ML estimates for known or invented materials

Calculations on the tetragonal Ga$_2$Rb (112) surface (I4/mmm, tetragonal) with an ML model of the study of adsorption in HSE06 (starting from r2SCAN+rVV10's structures) yield an adsorption energy of S by HSE06 of -1.43 eV.
Calculations on amorphous Si-Al-O-N (cation ratio Si:Al = 82:18, N/(N+O) = 0.37) with ML-r2SCAN with HSE06's shift (remark: a learned potential made the glass; this method failed a lab check) yield a predicted Tauc gap of 5.47 eV.
With ML-PBE0, we obtain for hexagonal LaO$_3$Sc (P6$_3$cm, hexagonal) a static dielectric constant of 18.2.
With ML-r2SCAN, we obtain for Mg6Zn2Al (Immm) a shear modulus of 24.2 GPa.
With ML-r2SCAN+rVV10, we obtain for Hf$_{17.8}$Ti$_{14.1}$Y$_{1.7}$O$_{66.4}$ glass (remark: a learned potential made the glass) a Young's modulus of 137 GPa.
Calculations on B$_{27.7}$Si$_{10.2}$O$_{62}$ glass with ML-r2SCAN with HSE06's shift (remark: a learned potential made the glass; this method failed a lab check) yield a predicted Tauc gap of 8.08 eV.
Calculations on Ti15Co3Bi4P2 (P3m1) with ML-r2SCAN, quasi-harmonic to first order yield a mean linear thermal expansion at 300 K by r2SCAN of 10.1 10⁻⁶/K.
With ML-r2SCAN+rVV10, we obtain for the CuZn(110)/SrHfO$_3$(001) interface (remark: this method failed a lab check) a work of separation of 1.12 J/m².
Calculations on the monoclinic Bi$_2$CoInK$_9$S$_{10}$ (100) surface (P2$_1$, monoclinic) with ML-r2SCAN yield a surface energy of 0.25 J/m².
Calculations on a neutral Ni vacancy in La18Ni12O41 (Cm) (Ni-rich) with ML-r2SCAN yield a formation energy of 1.13 eV.
With ML-r2SCAN+rVV10, we obtain for amorphous La49Bi38Ti13 oxide (remark: a learned potential made the glass) a formation energy of -2.79 eV/atom.
Calculations on B$_{13.9}$Si$_{10.2}$P$_{9.9}$O$_{66}$ glass with ML-r2SCAN+rVV10 (remark: a learned potential made the glass) yield a formation energy of -2.56 eV/atom.
With ML-r2SCAN+rVV10, we obtain for triclinic Bi$_2$Fr$_3$Mg$_3$Sb$_5$ (P-1, triclinic) an electron effective mass of 0.55 electron masses.
Calculations on monoclinic Nb$_2$Se(001)/tetragonal BaTiO$_3$(110) with ML-r2SCAN+rVV10 with HSE06 band edges (remark: this method failed a lab check) yield an electron barrier of 0.01 eV.
With ML-r2SCAN+rVV10, we obtain for rock-salt KH(100) on top of orthorhombic Sc$_2$Te$_3$(001) (remark: this method failed a lab check) a work of separation of 0.54 J/m².
Calculations on monoclinic NiSSe (P2$_1$/m, monoclinic) with ML-r2SCAN yield a predicted band gap of 0.00 eV.